Learned estimates of DFT results for real and hypothetical materials (not calculations)

Q: What does ML-r2SCAN give for Zn2Cu3Fe (space group P-3m1)?
A: The K_0 is 142 GPa.

Q: What does ML-r2SCAN give for FeMn3Te (space group P2_1/m)?
A: The K_0 is 51.8 GPa.

Q: What does ML-r2SCAN give for AlAgKCsO3 (space group Cc)?
A: The K_0 is 42.6 GPa.

Q: What does ML-r2SCAN give for Ag2SeO4 (silver selenate) (space group Fd-3m)?
A: The K_0 is 86 GPa.

Task: estimate the ML-r2SCAN result for Hg3SnSc2Te2As18 (space group Cc).
Answer: K_0 32.5 GPa

Q: What does ML-r2SCAN give for YBiIn2(BO3)4 (space group P-1)?
A: The K_0 is 147 GPa.

Task: estimate the ML-r²SCAN+U result for Ca3ZnCoO6 (space group Cmcm).
Answer: K_0 133 GPa

Q: What does ML-r2SCAN give for Y2Ni2Tm (space group I4/mmm)?
A: The K_0 is 71 GPa.

Task: estimate the ML-r2SCAN result for RhAgF6 (space group P2_1/c).
Answer: K_0 26.8 GPa

Q: What does ML-r²SCAN+rVV10 give for Ir2O5 (space group C2/c)?
A: The K_0 is 195 GPa.

Q: What does ML-r2SCAN give for Hf3Zr32Ge8Pt21 (space group Pm)?
A: The K_0 is 155 GPa.

Q: What does ML-r2SCAN give for Y9In9Ge9Rh8 (space group P2/m)?
A: The K_0 is 100 GPa.

Q: What does ML-PBEsol give for Ba9Y15Mg14B18C21 (space group P1)?
A: The K_0 is 59 GPa.

Q: What does ML-r2SCAN give for BiNa2O4 (space group P2/m)?
A: The K_0 is 51.0 GPa.

Task: estimate the ML-r2SCAN result for Ba5SrCa7Pd8 (space group C2/m).
Answer: K_0 26.6 GPa

Q: What does ML-PBEsol give for Co3YP2 (space group P1)?
A: The K_0 is 189 GPa.

Task: estimate the ML-r²SCAN+U+rVV10 result for Co2B6O12IF2N (space group R3).
Answer: K_0 69 GPa

Q: What does ML-r2SCAN give for Zn2Si (space group Pnma)?
A: The K_0 is 82 GPa.

Task: estimate the ML-r²SCAN+U result for TiNiSi2O7 (space group P1).
Answer: K_0 159 GPa

Task: estimate the ML-r2SCAN result for Zn2PdTi3 (space group Pmmm).
Answer: K_0 130 GPa

Task: estimate the ML-r²SCAN+rVV10 result for AlCH (space group P4/nmm).
Answer: K_0 56 GPa

Task: estimate the ML-r2SCAN result for Ta4Co8As3V (space group P-3).
Answer: K_0 220 GPa

Task: estimate the ML-r²SCAN+rVV10 result for PuTe5 (space group P2/m).
Answer: K_0 25.2 GPa

Q: What does ML-r2SCAN give for AuPt4NiNbSc (space group P2/m)?
A: The K_0 is 210 GPa.

Q: What does ML-r²SCAN+U give for CuRu5O8 (space group R32)?
A: The K_0 is 206 GPa.

Q: What does ML-r2SCAN give for ZrCaSrTe4 (space group P2/m)?
A: The K_0 is 30.9 GPa.

Q: What does ML-r²SCAN+rVV10 give for InAl4As5 (space group Imm2)?
A: The K_0 is 75 GPa.

Q: What does ML-r2SCAN give for Pd28SnCu10CrY2 (space group P4/mmm)?
A: The K_0 is 165 GPa.

Task: estimate the ML-r²SCAN+U result for Nb6Mn2Zn3O20 (space group P1).
Answer: K_0 138 GPa

Q: What does ML-r2SCAN give for CaNiZn (space group P-3)?
A: The K_0 is 60 GPa.

Q: What does ML-r²SCAN+rVV10 give for SrSb2O6 (space group P-31m)?
A: The K_0 is 108 GPa.

Q: What does ML-r2SCAN give for TaY4N3 (space group P6_3/mmc)?
A: The K_0 is 127 GPa.